amorphous SiO2/HfO2 with an oxide layer of 50% Lu and 50% Yb by ML-DFT-r2SCAN (remark: a learned potential made the glass; this method failed a lab check; the HfO2 is largely crystalline) -> threshold shift -0.262 V
junction between In0.125Al0.3125Ga0.5625N and InxAl1−xN (x = 0.1875), coherently strained to (0001)-oriented AlN by ML-HSE06 + SOC (remark: this method failed a lab check) -> hole barrier from the first layer into the second 0.26 eV
Sr2MgMoO6 (P21/c), Nb on Mo's site by ML-DFT-HSE06 (remark: further charges may be stable) -> transition level above valence band (0/-1) 0.84 eV
hexagonal Ho(0001) on a rhombohedral Pt3Te4(0001) substrate by ML-r²SCAN+rVV10 (remark: this method failed a lab check) -> work of separation 2.31 J/m²
orthorhombic PtGe2(010) on a rhombohedral LiRhO2(10-14) substrate by ML-r²SCAN+rVV10 (remark: this method failed a lab check) -> work of separation 1.71 J/m²
film of Ni(001) on LaPO4(001) (monazite structure) by ML-r²SCAN+rVV10 with HSE06 band edges -> electron barrier 3.23 eV
P63/mmc Zr(0001) on Fd-3m ZnGa2O4(111) by ML-r²SCAN+rVV10 with HSE06 band edges (remark: this method failed a lab check) -> electron barrier 0.01 eV
Mg6In2N (Cmmm) by ML-DFT-r2SCAN -> energy of formation -0.30 eV/atom